Surrogate-model predictions

Q: What does estimated r2SCAN+rVV10 give for Pca21 PtGeSe(010) on F-43m ScNiSb(100)?
A: The ideal work of separation is 1.91 J m⁻².

Task: estimate the estimated r2SCAN+rVV10 result for HfMo2 (110) [Fd-3m] with a SrRuO3 (010) [Pnma] overlayer.
Answer: ideal work of separation 4.66 J m⁻²